| Formula | Symmetry | System | Method | Result |
|---|---|---|---|---|
| magnesium beryllium sulfide (Mg₃BeS₄) | P4̄3m, cubic | at 300 K | ML-DFT-r2SCAN | kL (no isotope scattering) 23.0 W/mK |
| Na₃Dy₃AsP₃S₁₂ | P2₁/c, monoclinic | at 300 K | ML-r²SCAN+rVV10 | kL (no isotope scattering) 0.61 W/mK |
| potassium beryllium phosphide (KBeP) | Pnma, orthorhombic | temperature: 300 | ML-r²SCAN+rVV10 | direction-averaged phonon thermal conductivity of the isotopically pure crystal at room temperature from the Boltzmann transport equation with r2SCAN 4.7 W/mK |
| SrUO4 | R-3m | at 300 K | ML-DFT-r2SCAN | kL (no isotope scattering) 9.0 W/mK |